Estimated by a model fitted to DFT

[ML-estimated r2SCAN+rVV10] TiO2(112) [I41/amd]/BeSe(110) stack: work of separation = 1.13 J/m²
[ML-estimated r2SCAN+rVV10] MoP(10-11)/LaOS(110) stack (remark: this method failed a lab check: work of separation): work of separation = 1.45 J/m²
[ML-estimated r2SCAN+rVV10] Ta2C(01-11)/NbSe2(0001) stack: work of separation = 1.96 J/m²
[ML-estimated r2SCAN+rVV10] ZnAl2Te4(100)/AgAlSe2(101) stack: work of separation = 0.54 J/m²
[ML-estimated r2SCAN+rVV10] PdGa(100)/Nb5Se4(110) stack: work of separation = 1.36 J/m²
[ML-estimated r2SCAN+rVV10] Pm-3m TmIn3(110) on Pnma TiB(101): work of separation = 3.18 J/m²
[ML-estimated r2SCAN+rVV10] TaB2(10-11)/BiAlO3(11-20) stack (remark: this method failed a lab check: work of separation): work of separation = 1.93 J/m²
[ML-estimated r2SCAN+rVV10] Mo3Si(100)/RhSi(111) stack: work of separation = 4.44 J/m²